Estimates, from a fitted model

# ML-estimated modulus of compression [GPa]
Sb2O2S, 28
Rb2CaC2O6, 45
IrO7Y3, 160
AgO2, 79
Al2Cu0.94Ni0.06, 120
Co7La2RbSi12Ge5, 120
Sn2SSe, 37
Sn7Rh3, 120
Sc2Si3S3O15, 49
PtSrF6 (R-3m, #166), 47
ZnHN (P4_2/mmc, #131), 58
Ta2SO7, 79
Ge3RuO8, 220
Fe1.16Mg0.84TiO4, 150
In0.8Zr0.2F3.5 (Pm-3m, #221), 50
CdSiTeO6 (P-421m), 140